# Neural-network predictions for materials that may not exist

| crystal | theory | remark | valence band discontinuity ΔE_v (positive if higher in the first layer) [eV] |
|---|---|---|---|
| junction between K0.5Ag0.5Ta0.5Nb0.5O3 and K0.5Ag0.5NbO3 (substrate: NdScO3(001)) | an ML model of a dielectric-dependent hybrid with spin–orbit coupling | this method failed a lab check | -0.10 |
| AgNbO3/Ba0.5Sr0.5TiO3 on PrScO3(001) | an ML model of a dielectric-dependent hybrid with spin–orbit coupling | this method failed a lab check | 0.46 |
| BaHf0.75Ge0.25O3/Ba0.5Pb0.5HfO3 on KTaO3(001) | an ML model of a dielectric-dependent hybrid with spin–orbit coupling | this method failed a lab check | -0.82 |
| junction between LaInO3 and SrZrO3 (substrate: BaTiO3(001)) | an ML model of a dielectric-dependent hybrid with spin–orbit coupling | this method failed a lab check | 0.75 |
| junction between PbSn0.25Ti0.75O3 and YGa0.25Lu0.75O3 (substrate: PbZr0.75Ti0.25O3(001)) | an ML model of a dielectric-dependent hybrid with spin–orbit coupling | this method failed a lab check | 0.52 |
| junction between Ba0.5Pb0.5Hf0.5Ti0.5O3 and Ba0.5Sr0.5Zr0.75Sn0.25O3 (substrate: LaScO3(001)) | an ML model of a dielectric-dependent hybrid with spin–orbit coupling | this method failed a lab check | 1.10 |
| junction between PbZr0.5Ti0.5O3 and SrTiO3 (substrate: SrTiO3(001)) | an ML model of a dielectric-dependent hybrid with spin–orbit coupling | this method failed a lab check | 0.78 |
| β-Al0.25In0.25Ga1.5O3/β-Al0.5Ga1.5O3 on β-Al1.25In0.5Ga0.25O3(−201) | an ML model of a dielectric-dependent hybrid with spin–orbit coupling | this method failed a lab check | 0.10 |
| junction between β-Al1.25Ga0.75O3 and β-Ga2O3 (substrate: β-Al0.5Ga1.5O3(−201)) | an ML model of a dielectric-dependent hybrid with spin–orbit coupling | this method failed a lab check | -0.29 |
| β-Al1.5Ga0.5O3/β-Ga2O3 on β-Al1.25In0.25Ga0.5O3(−201) | an ML model of a dielectric-dependent hybrid with spin–orbit coupling | this method failed a lab check | -0.39 |
| junction between β-In0.25Ga1.75O3 and β-Al0.5In0.5GaO3 (substrate: β-Al0.75In0.5Ga0.75O3(−201)) | an ML model of a dielectric-dependent hybrid with spin–orbit coupling | this method failed a lab check | -0.24 |
| junction between SrHf0.25Sn0.75O3 and BaZrO3 (substrate: BaHf0.5Ge0.5O3(001)) | an ML model of a dielectric-dependent hybrid with spin–orbit coupling | this method failed a lab check | -0.26 |
| junction between β-In0.25Ga1.75O3 and β-Sc2O3 (substrate: β-Ga2O3(010)) | an ML model of a dielectric-dependent hybrid with spin–orbit coupling | this method failed a lab check | -0.13 |
| junction between β-Al0.5Ga1.5O3 and β-Al0.25In0.25Ga1.5O3 (substrate: β-Al1.25Ga0.75O3(001)) | an ML model of a dielectric-dependent hybrid with spin–orbit coupling | this method failed a lab check | -0.06 |
| junction between BaSn0.5Ge0.5O3 and KNbO3 (substrate: Ba0.5Ca0.5TiO3(001)) | an ML model of a dielectric-dependent hybrid with spin–orbit coupling | this method failed a lab check | -0.07 |
| junction between CaHfO3 and PbSnO3 (substrate: LaGa0.25In0.75O3(001)) | an ML model of a dielectric-dependent hybrid with spin–orbit coupling | this method failed a lab check | -0.86 |
| junction between YAl0.5Sc0.5O3 and K0.5Na0.5NbO3 (substrate: BaTiO3(001)) | an ML model of a dielectric-dependent hybrid with spin–orbit coupling | this method failed a lab check | -0.23 |
| junction between Sr0.5Ca0.5TiO3 and Sr0.5Pb0.5Hf0.75Ti0.25O3 (substrate: KNbO3(001)) | an ML model of a dielectric-dependent hybrid with spin–orbit coupling | this method failed a lab check | -0.76 |
| junction between AgNbO3 and LaAlO3 (substrate: NaTa0.75Sb0.25O3(001)) | an ML model of a dielectric-dependent hybrid with spin–orbit coupling | this method failed a lab check | 1.00 |
| junction between KTa0.5Sb0.5O3 and Ba0.5Sr0.5Hf0.25Ti0.75O3 (substrate: AgTaO3(001)) | an ML model of a dielectric-dependent hybrid with spin–orbit coupling | this method failed a lab check | -0.71 |
| junction between β-Al0.25In0.25Ga1.5O3 and β-AlGaO3 (substrate: β-AlIn0.5Ga0.5O3(−201)) | an ML model of a dielectric-dependent hybrid with spin–orbit coupling | this method failed a lab check | 0.24 |
| junction between β-Al0.25In0.25Ga1.5O3 and β-Al1.25Ga0.75O3 (substrate: β-Ga2O3(010)) | an ML model of a dielectric-dependent hybrid with spin–orbit coupling | this method failed a lab check | 0.07 |
| junction between Sr0.5Pb0.5ZrO3 and BaZr0.75Sn0.25O3 (substrate: LaAlO3(001)) | an ML model of a dielectric-dependent hybrid with spin–orbit coupling | this method failed a lab check | 1.48 |
| junction between SrSnO3 and Sr0.5Pb0.5ZrO3 (substrate: SrTiO3(001)) | an ML model of a dielectric-dependent hybrid with spin–orbit coupling | this method failed a lab check | -1.72 |
| junction between LaScO3 and CaSnO3 (substrate: PrScO3(001)) | an ML model of a dielectric-dependent hybrid with spin–orbit coupling | this method failed a lab check | 0.74 |
| Ca0.5Pb0.5Sn0.75Ti0.25O3/K0.5Na0.5SbO3 on PbSnO3(001) | an ML model of a dielectric-dependent hybrid with spin–orbit coupling | this method failed a lab check | 1.17 |
| junction between KTa0.25Nb0.75O3 and YScO3 (substrate: CaZr0.25Hf0.75O3(001)) | an ML model of a dielectric-dependent hybrid with spin–orbit coupling | this method failed a lab check | 0.14 |
| junction between AgSbO3 and LaLuO3 (substrate: KTaO3(001)) | an ML model of a dielectric-dependent hybrid with spin–orbit coupling | this method failed a lab check | 0.15 |
| junction between SrTiO3 and LaAl0.5Sc0.5O3 (substrate: KTaO3(001)) | an ML model of a dielectric-dependent hybrid with spin–orbit coupling | this method failed a lab check | 0.34 |
| junction between K0.5Na0.5SbO3 and LaAl0.5Lu0.5O3 (substrate: LSAT(001)) | an ML model of a dielectric-dependent hybrid with spin–orbit coupling | this method failed a lab check | -1.07 |
| K0.5Na0.5Ta0.75Nb0.25O3/KNbO3 on PbTiO3(001) | an ML model of a dielectric-dependent hybrid with spin–orbit coupling | this method failed a lab check | -0.14 |
| junction between Ba0.5Sr0.5ZrO3 and Ba0.5Sr0.5Sn0.75Ge0.25O3 (substrate: Ba0.5Pb0.5Sn0.5Ti0.5O3(001)) | an ML model of a dielectric-dependent hybrid with spin–orbit coupling | this method failed a lab check | -0.02 |